A fitted model's guesses for real and hypothetical materials

Within ML-r2SCAN+D3, Ge18Sb25Te57 glass (at.%) (remark: a learned potential made the glass) is found to have a formation energy of 0.02 eV/atom.